The ML-estimated energy gap of Al2HgTe4, for what it's worth, is 0.68 eV.
Property summary for GeHgS4Sr: ML-estimated band gap, 2.9 electronvolts.
The room-temperature ML-estimated fundamental gap for Li0.28Cu1.72ZnSnS4 is approximately 1.60 eV.
The tabulated ML-estimated band gap of GaHgNi2S3Se is 1.23 electronvolts.
Panel (b): AgGaHg2Se4, room-temperature ML-estimated E_g 0.60 eV.
C0.85Zr0.15O's ML-estimated energy gap is 2.78 eV.
fwiw the ML-estimated band gap E_g of Ce1.9Zr0.1O3 is 2.4 electron volts
We note that Tl3SbSe4 has an ML-estimated band gap of 0.98 electron-volts.
As a reference point, Se0.96Te0.04 has an ML-estimated forbidden gap of 1.73 electron-volts.
The standard ML-estimated band gap of Co0.8Mg0.2Br2 is 1.9 electronvolts.
The ML-estimated band gap of Li0.4Ag0.6InSe2 at room temperature is 1.48 eV.
Ba3.6Fe2Ge5.4O12's room-temperature ML-estimated fundamental gap is 1.8 electron volts.
One useful number: Cs0.06K1.94PtS2 has an ML-estimated bandgap of 1.65 eV.
The ML-estimated band gap of Li0.15La3Ag0.85SnS7 lies near 2.4 electronvolts.
At room temperature, CdNa2Se6Sn2 has an ML-estimated band gap energy of 2.11 eV.
Note that the room-temperature ML-estimated energy gap of Mg0.1Cd0.9S is 2.42 eV.